Rough figures, taken from calculations and perturbed at random

With approximate HSE, we obtain for the beryllium-gallium pair (Be_Ga–Gaᵢ) in β-gallium(III) oxide (C2/m, #12) (remark: Be_Ga–Ga_i(+2) has rearranged away from the named sites) an association energy (energy released on pairing) for E_F = E_v + E_g/2 of 3.01 eV.

Calculations on the titanium-vacancy pair (TiHf–VO) in baddeleyite-type hafnia with approximate HSE yield an association energy (energy released on pairing) for (Ti_Hf–V_O)²⁻ formed from Ti_Hf²⁻ + V_O⁰ of 0.04 eV.

With approximate HSE, we obtain for N on O's site in HfSiO4 (I41/amd) a (+/0) charge transition level above the VBM of 1.17 eV.

With approximate HSE, we obtain for Ga on Ti's site next to Mg on Ti's site in rutile TiO2 (P42/mnm) (remark: sensitive to the host's soft mode; Ga_Ti–Mg_Ti(0) may not be converged) an association energy (energy released on pairing) for neutral pair from neutral constituents of 0.48 eV.

With approximate HSE, we obtain for nitrogen-site carbon (CN) in wurtzite gallium nitride (P6₃mc, #186) a (0/-) charge transition level above the VBM of 0.71 eV.

With approximate HSE, we obtain for an arsenic monovacancy (VAs) in zinc-blende aluminum arsenide (F4̄3m, #216) a (+/-) charge transition level above the VBM of 1.57 eV.

With approximate HSE, we obtain for the fluorine-strontium pair (FO–SrZr) in baddeleyite (zirconium dioxide) (remark: the host may rearrange around F_O–Sr_Zr(+1)) a (+/-) charge transition level above the VBM of 0.93 eV.

With approximate HSE, we obtain for the nitrogen-vacancy pair (NO–VIn) in IGZO (InGaZnO₄) (P2/m, #10) (ordered alloy structure) an association energy (energy released on pairing) for (N_O–V_In)³⁻ formed from N_O⁰ + V_In³⁻ of -0.35 eV.

With approximate HSE, we obtain for the calcium-gallium pair (CaAl–GaAl) in corundum (aluminum oxide) an association energy (energy released on pairing) for (Ca_Al–Ga_Al)⁺ formed from Ca_Al⁺ + Ga_Al⁰ of 0.21 eV.

Calculations on the zinc-vacancy pair (ZnGa–VGa) in zinc-blende gallium phosphide (F4̄3m, #216) with approximate HSE (remark: the host may rearrange around Zn_Ga–v_Ga(-2); Zn_Ga–v_Ga can rearrange into a lower defect; v_Ga can rearrange into a lower defect) yield an association energy (energy released on pairing) for (Zn_Ga–V_Ga)²⁻ formed from Zn_Ga⁻ + V_Ga⁻ of -0.49 eV.

With approximate HSE, we obtain for a lanthanum monovacancy (VLa) in rhombohedral LAO (R3̄c, #167) a (2-/3-) charge transition level above the VBM of 1.11 eV.

Calculations on the nitrogen-nitrogen pair (NO–NO) in tetragonal rutile tin dioxide with approximate HSE yield an association energy (energy released on pairing) for (N_O–N_O)²⁺ formed from N_O⁰ + N_O²⁺ of 2.56 eV.